Rough figures, taken from calculations and perturbed at random.

Note that the approximate HSE06 binding energy (positive if they attract) (between neutral defects) for the N-N pair (N_{O}–N_{O}) in theta-Al2O3 is 1.48 eV.
The table lists the approximate HSE06 migration barrier (in all three dimensions) for interstitial Ni (Ni_{i}) diffusion in fluorite-type CaF2 (q = 0) as 0.20 eV.
The approximate r²SCAN+rVV10 with HSE06 band edges value of the hole barrier from the lower sheet into the upper for BiOCl on WTeS (remark: this method failed a lab check: barrier for holes) is 2.51 eV.
Checked the approximate HSE06 migration barrier (in all three dimensions) for interstitial Ag (Ag_{i}) diffusion in fluorite-type CaF2 (q = 0, unpaired electrons: 1) and got 1.0 eV.
The table lists the approximate HSE06 binding energy (positive if they attract) (Fermi level at mid-gap) for the Ti-Sc pair (Ti_{Hf}–Sc_{Hf}) in monoclinic ZrHfO4 (Pc, modeled as an ordered alloy) as 0.24 eV.
The table lists the approximate HSE06 binding energy (positive if they attract) (between neutral defects) for the Sr-Al pair (Sr_{Hf}–Al_{Hf}) in orthorhombic HfO2 (Pca2_1) (remark: the host may rearrange around Al_Hf–Sr_Hf(0)) as about 1.60 eV.
Using approximate r²SCAN, we find that the upper bound on the migration barrier (within the (0 0 1) plane) for the In–vacancy pair moving on the Ga sublattice in β-Ga2O3 (q = -3) (remark: The r2SCAN search in the smaller supercell gave a path whose top lies 0.4 eV above this path's highest saddle in that same cell) is 3.09 eV.
Applied to the Si-S pair (Si_{B}–S_{N}) in cubic BN, approximate HSE06 gives the binding energy (positive if they attract) (between neutral defects) as about 0.2 eV.
Using approximate HSE06, we find that the migration barrier (along [0 1 1]) for interstitial N (N_{i}) diffusion in diamond-cubic Si (q = +1) (remark: The lowest form's or the saddle's largest moves, in the smaller cell and then in HSE06, add up to over 0.8 Å, so HSE06's value is less sure) is 1.31 eV.
Approximate r²SCAN transition level above valence band (-1/-3) for the vacancy-Na pair (V_{Zn}–Na_{Zn}) in zinc-blende ZnS (remark: Na_Zn–v_Zn can rearrange into a lower defect): about 1.17 eV.
For interstitial Br (Br_{i}) diffusion in θ-Al2O3 (q = -1) (remark: In r2SCAN a form with the displaced host atom further from the guest, or the host further rearranged, lies up to 0.5 eV below the lowest compact form), the approximate HSE06 migration barrier (along [0 1 0]) is about 1.2 eV.
For a system consisting of the Cu–vacancy pair moving on the Ru sublattice in hcp Ru, the approximate r²SCAN solute-vacancy binding energy (positive if they attract) is 0.29 eV.
What does approximate HSE06 give for the metastable transition level above valence band (+1/0) of the H-O pair (H_{i}–O_{N}) in wurtzite GaN? about 1.1 eV.
Estimated free energy of segregation to grain boundaries for antimony in aluminum at 400 K (approximate r²SCAN): about -0.62 eV.
